Example 2.3. Li₃S₄Sb has an ML-estimated volume per atom of 21 Å³.